Estimates, from a fitted model

For each compound: ML-estimated bandgap [electron volts]; ML-estimated atomic volume [Å³]; ML-estimated compression modulus [gigapascals]; ML-estimated isotropic shear modulus [gigapascals]
CdBrCl: 5.03, 26.8, 22, 10.6
potassium cadmium telluride K$_2$CdTe$_2$: 2.62, 37.6, 18, 7.9
Li$_{0.16}$Zn$_{0.84}$Ge$_{1.2}$Ga$_{0.8}$N$_3$: 3.16, 11.58, 170, 97
aluminum gallium nitride Al$_{0.9}$Ga$_{0.1}$N: 5.67, 10.56, 210, 125
strontium magnesium sulfide Sr$_2$MgS$_3$: 4.11, 24.1, 57, 35.3
yttrium erbium copper telluride Y$_{0.96}$Er$_{0.04}$CuTe$_2$: 0.82, 27.0, 45, 24.1
holmium thallium tin sulfide Ho$_3$TlSnS$_7$: 2.09, 22.8, 59, 28.5
CoSSrTe: 0.77, 24.5, 47, 22.1